ML estimates for possibly hypothetical materials.

With ML-r2SCAN meta-GGA, we obtain for the cubic LaLuRh4(311) surface (Fd-3m) an E_ads(H) from r2SCAN of -1.0 eV.
With ML-r2SCAN meta-GGA, we obtain for cubic LiRhZnSi (F-43m) a bulk resistivity at room temperature of 13 μΩ cm.
With ML-r²SCAN+rVV10, we obtain for monoclinic MgSn2Hg4Te11As2 (P21/c) an estimated E_gap of 0.5 eV.
Calculations on triclinic TiIn2Co2GeF14 (P-1) with ML-r²SCAN+U yield an electron band mass of 20 m₀.
Calculations on Si–Zr–O–N glass (22.6 at.% Si, 13.8 at.% Zr, 45.2 at.% O and 18.4 at.% N) with ML-r²SCAN with HSE06's shift (remark: a learned potential made the glass; this method failed a lab check) yield an estimated E_g (Tauc) of 4.0 eV.
Calculations on Sn on W's site in W3Te2Se4 (P-6m2) (in the growth that favours it most) with ML-r²SCAN+rVV10 with HSE06 band edges (remark: further charges may be stable) yield a midgap formation energy of 2.6 eV.
Calculations on La(H2RuO2)3·H2O (P-1) with ML-r²SCAN+rVV10 yield an electron band mass of 7 m₀.
Calculations on tetragonal Zn2La4Sb3O2 (I4/mmm) with ML-r²SCAN+rVV10 yield an estimated E_gap of 0.0 eV.
With ML-r2SCAN meta-GGA, we obtain for the (111) surface of Ba4In6Se13 (Iba2) (from the bulk band edges) an ionization potential of 5.3 eV.
Calculations on tetragonal BaAuInGe2 (I4mm) with ML-DFT (PBEsol) yield a bulk resistivity at room temperature of 22 μΩ cm.
With ML-r2SCAN meta-GGA, we obtain for Ge–Ga–Y–O glass (25.8 at.% Ge, 7.7 at.% Ga, 1.4 at.% Y and 65.2 at.% O) (remark: a learned potential made the glass) an energy of formation per atom of -2.2 eV per atom.
With ML-r²SCAN+rVV10, we obtain for the WC(10-11)/InGaP2(100) [zincblende (110)] interface (remark: this method failed a lab check) a work of separation of 2.5 J/m².